Estimates, from a fitted model

Columns: ML-estimated band gap [electron-volts]; ML-estimated θ_D [kelvins]; ML-estimated atomic volume Ω [Å³/atom]
barium sulfite | 5.89 295 16.12
lutetium thulium vanadium oxide Lu0.24Tm0.76VO4 | 3.65 417 12.96
monoclinic antimony phosphide [C2/m, No. 12] | 0.71 253 24.2
tin zirconium selenide Sn0.7Zr0.3Se2 | 0.97 194 25.8
monoclinic MnSbO2Br [C2/m, No. 12] | 2.76 223 18.74
CsSrB5O9 | 4.64 360 13.02
Al0.5VZn2Ga0.5O6 | 3.07 466 11.58
Al0.4In0.6Sb | 0.92 235 31.8
monoclinic Cu3LiSn1.6Mn0.4O6 [C2/c, No. 15] | 2.11 381 12.14
Cs3BI6 | 3.39 88.1 47.0
K1.2Na0.8IrO3 | 0.41 304 14.06
rubidium gadolinium palladium oxide RbGdPdO3 | 1.73 336 15.89
Co1.6Ag0.4GeS3 | 0.87 324 17.28
tantalum zinc antimonide TaZn2Sb3 | 0.43 225 25.4
Ca1.7Ba0.3Sb2O7 | 4.40 541 12.82
cubic magnesium manganese oxide Mg0.95Mn0.05O [Fm-3m, No. 225] | 5.66 886 9.46
Sr0.9DyMg0.1CuTe3 | 1.32 186 29.0
BaZrS0.5Se2.5 | 1.33 229 27.3
tin lead nitride Sn0.99Pb0.01N2 | 1.91 599 10.91
rhombohedral rubidium samarium telluride RbSmTe2 [R-3m, No. 166] | 2.21 172 38.0
Ge2S3Se3Sn | 2.30 195 26.6
Sr2YVO6 | 2.81 455 14.21
Ba2AsBiSe5 | 1.20 190 30.2
Cu5.4Li0.6PS5Cl | 2.27 288 17.49
mercury cadmium magnesium sulfide HgCd3.8Mg0.2S5 | 2.00 201 25.0
AsBrNi3Se4 | 1.20 203 21.0
Ag0.7Rb0.3VO3 | 2.02 283 14.39
Ca3Yb2H12O12 | 4.28 421 9.69
Na2Sn3(SbS5)2 | 1.88 220 24.2
CdBi4Pb2Se9 | 0.49 172 28.0
monoclinic Mg2CaTe0.99V0.01O6 [P21/c, No. 14] | 4.20 590 11.35
Ge0.23Sn0.77S | 1.27 226 23.8